Machine-learning estimates, not calculations

Within surrogate HSE06, Hf substituting for Ga and the Ca_In substitutional defect side by side in InGaZnO4 [P2/m] (an ordered alloy) is found to have a neutral complex dissociation energy of 2.96 eV.